Machine-learning estimates, not calculations

{"compound": "body-centered cubic Ta(100)/cubic YMg(100) junction", "method": "ML-predicted r²SCAN+rVV10", "work of separation [J/m²]": 2.58}
{"compound": "β-Co(110)/C49 ZrSi2(001) junction", "method": "ML-predicted r²SCAN+rVV10", "work of separation [J/m²]": 4}
{"compound": "orthorhombic CoGe2(110)/tetragonal CuAu(110) junction", "method": "ML-predicted r²SCAN+rVV10", "work of separation [J/m²]": 2.6}
{"compound": "Fm-3m Pt(110) on Pnma Cs2S(001)", "method": "ML-predicted r²SCAN+rVV10", "remark": "this method failed a lab check: work of separation", "work of separation [J/m²]": 1.29}
{"compound": "face-centered cubic Pd(110)/orthorhombic Nb2B3(010) junction", "method": "ML-predicted r²SCAN+rVV10", "work of separation [J/m²]": 4.55}
{"compound": "Fm-3m MgO(100) on F-43m InSb(110)", "method": "ML-predicted r²SCAN+rVV10", "work of separation [J/m²]": 0.27}
{"compound": "orthorhombic NiGe(101)/monoclinic As2Te3(100) junction", "method": "ML-predicted r²SCAN+rVV10", "remark": "this method failed a lab check: work of separation", "work of separation [J/m²]": 0.74}
{"compound": "rhombohedral Ti2O3(0001)/stannite-type Cu2CdGeTe4(110) junction", "method": "ML-predicted r²SCAN+rVV10", "remark": "this method failed a lab check: work of separation", "work of separation [J/m²]": 1.23}